{"compound": "Cu₂CdSiS₄", "space_group": "Pmn2₁, no. 31", "method": "ML-r2SCAN meta-GGA", "remark": "without LO-TO splitting", "highest zone-center phonon [cm-1]": 517}
{"compound": "NaVSi2O6", "space_group": "C2/c", "method": "ML-r2SCAN+U", "remark": "without LO-TO splitting", "highest zone-center phonon [cm-1]": 1073}
{"compound": "ZrCo₄Sn", "space_group": "F4̄3m, no. 216", "method": "ML-r2SCAN meta-GGA", "remark": "without LO-TO splitting", "highest zone-center phonon [cm-1]": 304}
{"compound": "Sr₃TaAs₃O", "space_group": "Pnma, no. 62", "method": "ML-r2SCAN+rVV10", "remark": "without LO-TO splitting", "highest zone-center phonon [cm-1]": 691}